Calculated results with some random noise added

When a complex of a Ba_Hf substitution and a Zr atom occupying a Hf site in monoclinic HfO2 is calculated with approximate HSE06 (remark: the host may rearrange around Ba_Hf–Zr_Hf(0)), the thermodynamic 0/-2 level above the valence band is 1.65 eV.